Output of a DFT surrogate for materials that may not exist:

Na3Sc2PuTe6 (space group C2/m)
functional: ML-DFT (r2SCAN)
electron effective mass: 12 m_0

Ba5HgGe2P6 (space group P1)
functional: ML-r2SCAN+rVV10
electron effective mass: 0.8 m_0

ordered Rb0.5Na1.5O (space group P-4m2, #115)
functional: ML-DFT (r2SCAN)
electron effective mass: 0.4 m_0

Sr3Mg2O5 (space group Immm, #71)
functional: ML-DFT (r2SCAN)
electron effective mass: 0.5 m_0

BaHgS2 (space group R-3m, #166)
functional: ML-r2SCAN+rVV10, without spin-orbit coupling, over all directions
electron effective mass: 0.5 m_0

K9Na6Co10H45 (space group P63/mmc)
functional: ML-DFT (r2SCAN)
electron effective mass: 2.0 m_0

C15H12N2O3 (space group P2_1, #4)
functional: ML-r2SCAN+rVV10
electron effective mass: 8 m_0

GdY3V4O16 (space group C222, #21)
functional: ML-DFT (r2SCAN)
electron effective mass: 1.3 m_0

K4SnSb2F14 (space group Cmcm)
functional: ML-DFT (r2SCAN)
electron effective mass: 1.7 m_0

C24H22Li2Br2N4 (space group P-1, #2)
functional: ML-r2SCAN+rVV10
electron effective mass: 6 m_0

H31C27N11 (space group P212121)
functional: ML-r2SCAN+rVV10
electron effective mass: 10 m_0

ordered CdGa5CuTe0.5S8.5 (space group P-6c2, #188)
functional: ML-DFT (r2SCAN)
electron effective mass: 0.23 m_0